Estimates, from a fitted model

As discussed, the ML-estimated low-frequency dielectric constant of orthorhombic PbSn0.9Si0.1O3 [Pbam] is 55.
Just to confirm, the room-temperature ML-estimated static dielectric constant of Mg4Bi6O13 is 41.2.